To the reader: each result here is what a machine-learned model estimates the named functional would give, not a calculation or measurement. Some random noise has been added.

ML-estimated r2SCAN predicts the energy of segregation (dopant at the optimal interface site minus dopant in the semiconductor) for the Pd interstitial where Nb3Sn meets Si(110) (remark: an idealized interface) to be -2.46 eV.
Applied to the Co (hcp)/Ge(110) interface with an extra vanadium atom between lattice sites (remark: an idealized interface), ML-estimated r2SCAN gives the best-site segregation energy as about -4.6 eV.
If ML-estimated r2SCAN is used for one C atom in an interstitial position at the junction of amorphous Ga2O3 and Ge(001) (remark: an idealized interface; a learned potential made the glass), the resulting interface segregation energy is -1.4 eV.
Property: minimum segregation energy (interface minus semiconductor interior, at the most favourable site); system: Na at an interstitial site at the buried interface of Nb3Sn-covered Si(001) (remark: an idealized interface); ML-estimated r2SCAN value: about -1.7 eV.
Based on ML-estimated r2SCAN, the interface segregation energy (lowest-energy interface site minus semiconductor bulk site) for substitutional C at the interface of Sr5Ge3 on Si(110) (remark: an idealized interface) is estimated at -0.89 eV.
We consider an interstitial Na atom at the plane of contact between amorphous Dy0.9Si0.1O1.55 and SiGe(001) (remark: an idealized interface; a learned potential made the glass), for which the ML-estimated r2SCAN segregation energy (negative when the best interface site is more stable than a site inside the semiconductor) is -3.3 eV.
The ML-estimated r2SCAN prediction for the bulk-to-interface transfer energy (dopant energy at the best interface site minus that in the semiconductor) of the Zr5Pb3/Si(001) interface with an extra O atom between lattice sites (remark: an idealized interface) is about -1.5 eV.
Using ML-estimated r2SCAN, we find that the segregation energy per dopant atom for S on a host lattice site at the interface of Ag (fcc) on Ge(110) (remark: an idealized interface) is -1.6 eV.
The short answer is that the ML-estimated r2SCAN best-site segregation energy for an extra Li atom between lattice sites at the plane of contact between Zr2Si and Si(111) (remark: an idealized interface) is -0.4 eV.
Turning to an interface between EuSi2 and Ge(110) containing B substituting for Ge (remark: an idealized interface), the ML-estimated r2SCAN segregation energy (dopant energy at the best interface site minus that inside the semiconductor) amounts to -1.1 eV.
Note that the ML-estimated r2SCAN segregation energy (minimum dopant energy over interface sites minus its energy within the semiconductor) for an interface between Pt and Si(001) containing a substitutional P atom (remark: an idealized interface) is about -1.2 eV.
At the ML-estimated r2SCAN level, the segregation energy (dopant energy at the best interface site minus that inside the semiconductor) for B occupying one Si site at the NiSi2 (fluorite type)/Si(110) interface (remark: an idealized interface) is -0.9 eV.
